ML estimates for possibly hypothetical materials (not first-principles results).

La0.5Bi0.5Al0.75In0.25O3/BaTiO3 on SrZrO3(001) | an ML model of a dielectric-dependent hybrid+SOC (remark: this method failed a lab check) | hole barrier from the first layer into the second 0.0 eV
β-Al1.5In0.5O3/β-Al1.5Ga0.5O3 interface, pseudomorphic on β-Al0.75In0.5Ga0.75O3(010) | an ML model of a dielectric-dependent hybrid+SOC (remark: this method failed a lab check) | hole barrier from the first layer into the second -0.1 eV
Ca0.5Pb0.5SnO3/LaAl0.5Sc0.5O3 on La0.5Y0.5Ga0.25Sc0.75O3(001) | an ML model of a dielectric-dependent hybrid+SOC (remark: this method failed a lab check) | hole barrier from the first layer into the second 0.8 eV
PbTiO3/Ca0.5Pb0.5ZrO3 on SrZr0.75Ge0.25O3(001) | an ML model of a dielectric-dependent hybrid+SOC (remark: this method failed a lab check) | hole barrier from the first layer into the second 0.0 eV